Estimated by a model fitted to DFT

[ML-estimated r2SCAN+rVV10] tetragonal TlInTe2(110) covered by matlockite-type BaHCl(101): ideal work of separation (W_sep) = 0.45 J m⁻²